a-Ge18Sb14Ga11Te57 was studied in ML-DFT-HSE06 (remark: a learned potential made the glass), where its estimated band gap E_g excluding band-tail states equals 1.34 eV. Within ML-DFT-r2SCAN, a crystalline Mo3ZrC4 gate on ZrO2 (remark: a learned potential made the glass; this method failed a lab check) is found to have an effective work function of the metal on the dielectric of 4.05 eV. Within ML-r²SCAN with HSE06 band edges, the β-Ga2O3 (010)/Mg5Ga2 interface (remark: this method failed a lab check) is found to have an electron injection barrier of 0.25 eV. Within ML-r²SCAN, quasi-harmonic to first order, LiPt4Fe8 (I4/mmm) is found to have a r2SCAN-calculated average linear thermal expansivity at T = 300 K of 11.7 ×10⁻⁶ K⁻¹. Within ML-r²SCAN+U, the (10-12) face of iron platinum tantalum oxide (FePtTaO6) (P-31c) (from the bulk band edges) is found to have an ionization potential (IP) of 7.14 eV. Within ML-r²SCAN with HSE06's shift, a-W0.67Hf0.31Y0.02O1.064N1.064 (remark: a learned potential made the glass; this method failed a lab check) is found to have an estimated optical band gap (Tauc) of 2.95 eV. Within ML-r²SCAN+rVV10 with HSE06 band edges, a Sn atom occupying an As lattice site (SnAs) in strontium arsenide (Sr3As4) (Fdd2) (in the growth that favours it most) (remark: further charges may be stable) is found to have a ΔH_f (E_F = E_VBM + E_g/2) of 1.27 eV. GdSc2N3 (P-3m1) was studied in ML-r²SCANh, where its formation energy equals -2.01 eV/atom.